Estimates, from a fitted model

Columns: ML-estimated bandgap [eV]; ML-estimated modulus of compression [GPa]; ML-estimated characteristic Debye temperature [K]
Cs<sub>0.01</sub>C<sub>0.99</sub>, 5.17 408 1989
Nd<sub>4</sub>P<sub>6</sub>O<sub>19</sub>, 7.09 86 420
RbTb<sub>2</sub>NaSe<sub>4</sub>, 2.81 40.2 226
KV<sub>3</sub>Co<sub>2</sub>O<sub>7</sub>, 1.16 138 462
Rb<sub>2</sub>ZnGe<sub>3</sub>Te<sub>8</sub>, 1.08 16.8 144
Cs<sub>3</sub>RbHgSe<sub>4</sub>HO<sub>0.5</sub>, 1.77 15.3 118
HfRhSb, 1.47 146 297
Ge<sub>3</sub>Te<sub>3.6</sub>SnSe<sub>0.4</sub>, 0.58 33.9 194
Ta<sub>2</sub>Bi<sub>8</sub>SbH<sub>3</sub>O<sub>20</sub>, 2.98 67 265
Cs4CuBi6Br21Cl3, 1.91 13.6 111
Pb(BiO<sub>3</sub>)<sub>2</sub>, 1.74 88 260
CdCrO2, 1.82 133 383
KPr0.4Y0.6Se2, 2.99 37.6 240
CaTiCO<sub>5</sub>, 3.54 94 529
ZnSc<sub>2</sub>S<sub>3.4</sub>Se<sub>0.6</sub>, 1.92 81 349
Ba2TbInSe5, 2.26 43.8 207